orthorhombic Rh2Ni (001) (space group No. 62) was studied in ML-DFT-r2SCAN, where its work function equals 4.75 eV.

cubic Zr6PdAl (space group No. 200) was studied in ML-DFT-r2SCAN, where its intraband plasma frequency equals 3.33 eV.

amorphous (ZnO)0.667(K2O)0.233(Ga2O3)0.1 was studied in ML-r2SCAN+rVV10 (remark: a learned potential made the glass), where its formation energy per atom equals -1.73 eV per atom.

tetragonal UNiC2 (space group No. 129) was studied in ML-DFT-r2SCAN, where its estimated electronic band gap equals 0.00 eV.

Within ML-DFT-HSE06, Si on B's site in Mg3BN3 (space group P63/mmc) (remark: further charges may be stable) is found to have a trap level E_t − E_v (0/−) of 1.41 eV.

Within ML-DFT-r2SCAN, trigonal La2MgRu3 (11-20) (space group No. 156) is found to have a work function of 3.09 eV.

amorphous Y0.43Ta0.33Si0.24O1.567N0.255 was studied in ML-DFT-HSE06 (remark: a learned potential made the glass), where its estimated electronic band gap taking tail states into account equals 4.24 eV.

Cs2NaTiOF5 (space group I4) was studied in ML-DFT-r2SCAN, where its estimated electronic band gap equals 4.66 eV.